At the ML-r2SCAN+rVV10 level, amorphous Ge71Ag29 oxide (remark: a learned potential made the glass) shows a formation energy of -1.46 eV per atom.
According to ML-r²SCAN, LaMg4Cu in No. 189 has an enthalpy of formation of -0.08 eV per atom.
At the ML-r2SCAN+rVV10 with HSE06 band edges level, Pnma Rb2ZnCl4(011) on P42/mmc PtS(100) shows a VBM of Rb2ZnCl4 relative to PtS of -3.16 eV.
According to ML-HSE06, the (31-1) surface of Ba2HfSnN4 in No. 10 (from the bulk band edges) has an E_vac − E_VBM of 3.18 eV.
According to ML-DD-RSH-CAM, a tantalum interstitial (Ta_i) in Ta2O5 in No. 19 (remark: further charges may be stable) has a (+/0) defect level above the top of the valence band of 5.07 eV.
According to an ML model of a dielectric-dependent hybrid + SOC, the Sr0.5Ca0.5Hf0.25Sn0.75O3–La0.5Y0.5Sc0.75In0.25O3 heterointerface, (001) orientation, at the in-plane lattice constant of SrTiO3 (remark: this method failed a lab check) has a CBM of La0.5Y0.5Sc0.75In0.25O3 relative to Sr0.5Ca0.5Hf0.25Sn0.75O3 of 1.62 eV.
According to ML-r²SCAN, Ho3Mg6Cu9Si4Rh in C2/m (remark: 4f levels left out) has a predicted energy band gap of 0.00 eV.
At the ML-HSE06 + SOC level, the InP–Ga0.875In0.125P heterointerface, (001) orientation, at the in-plane lattice constant of GaAs (remark: this method failed a lab check) shows a VBM of InP relative to In0.125Ga0.875P of 0.04 eV.
According to ML-r2SCAN+U, Ho2CoAlO6 in No. 148 has a high-frequency relative permittivity of 4.84.
At the ML-r²SCAN level, the Cd–a-ZrO2 interface (remark: a learned potential made the glass) shows an ideal work of separation with unrelaxed surfaces of 0.42 J/m2.
At the ML-r²SCAN level, the (10-11) surface of W3IrC2 in P-6m2 shows a work function of 4.75 eV.
According to ML-r2SCAN+rVV10, RbSbS2 in No. 9 has a bulk modulus K of 17.1 GPa.
According to ML-r2SCAN+rVV10 with HSE06 band edges, single-layer BiOCl/Al (110) (remark: this method failed a lab check) has an n-SBH of -0.41 eV.
According to ML-r²SCAN, Cs3Bi2WBrO7 in No. 2 (temperature: 300) has an isotopically pure average lattice thermal conductivity at room temperature (r2SCAN, BTE) of 0.60 W/m·K.
At the ML-HSE06 level, a vanadium-on-hafnium substitution in Hf3SnO8 in No. 3 (remark: further charges may be stable) shows an acceptor ionization energy (0/-) of 2.94 eV.
According to ML-r2SCAN+rVV10, C14H15N3 in No. 9 has a shear modulus G of 4.73 GPa.
According to ML-r2SCAN+rVV10 with HSE06 band edges, Ti(0001) on SiO2(111) (α-cristobalite structure) has an n-SBH of 3.51 eV.
According to ML-r²SCAN, the (010) surface of Lu7SnW4O24 in No. 2 has a r²SCAN adsorption energy of CO of -0.70 eV.
At the ML-r2SCAN with HSE06 band edges level, ScP in contact with Ge (110) (remark: this method failed a lab check) shows an n-SBH of 0.48 eV.
According to ML-r2SCAN+rVV10 with HSE06 band edges, tetragonal LaOBr (001) covered by tetragonal XeF2 (101) has a VBM of XeF2 relative to LaOBr of -1.11 eV.
At the ML-r2SCAN with HSE06's shift level, amorphous Si75Zn25 oxide (remark: a learned potential made the glass; this method failed a lab check) shows a predicted Tauc gap energy ET of 4.94 eV.
At the ML-r2SCAN+rVV10 level, Nb4MoSe10 in R3m shows a free-carrier plasma frequency of 1.35 eV.
At the ML-r²SCAN level, RbNa7Li8O8 in No. 129 (remark: without LO-TO splitting) shows a highest phonon wavenumber at q = 0 (without LO–TO splitting) of 660 cm-1.
At the ML-HSE06 level, PtSn3O8 in No. 10 shows an enthalpy of formation of -1.39 eV per atom.